Machine-learning estimates, not calculations

At the surrogate r2SCAN+rVV10 level, Zr$_{2}$InN(0001) [P6$_{3}$/mmc] on top of SrBr$_{2}$(001) [P4/n] (remark: this method failed a lab check: work of separation) shows an interface separation energy of 0.8 J m-2. At the surrogate r2SCAN+rVV10 level, P63/mmc Mg(0001) on Cmc21 WP2(010) shows an interface separation energy of 1.7 J m-2. At the surrogate r2SCAN+rVV10 level, YI$_{3}$(0001) [R$\bar{3}$] on top of MgBe$_{2}$N$_{2}$(0001) [P$\bar{3}$m1] shows an interface separation energy of 0.2 J m-2. According to surrogate r2SCAN+rVV10, P-3m1 CaMg2N2(10-11) on P2/c ScTaO4(010) has an interface separation energy of 1.2 J m-2.